LuCuZnTe3 (#160), substitutional Co impurity at the Cu site, under the most favorable growth conditions for the defect | ML-r2SCAN+rVV10 with HSE06 band edges (remark: further charges may be stable) | formation energy with the Fermi level at midgap: 0.63 eV
LaY12In3S24 (R3), Pd on In's site, in the growth that favours it most | ML-r2SCAN with HSE06 band edges (remark: further charges may be stable) | formation energy with the Fermi level at midgap: 1.22 eV
C39H31NO4S (#1), H self-interstitial, under the most favorable growth conditions for the defect | ML-r2SCAN with HSE06 band edges (remark: further charges may be stable) | formation energy with the Fermi level at midgap: 1.13 eV
LaBO3 (P21/m), Ge on B's site, in the growth that favours it most | ML-r2SCAN with HSE06 band edges (remark: further charges may be stable) | formation energy with the Fermi level at midgap: 1.40 eV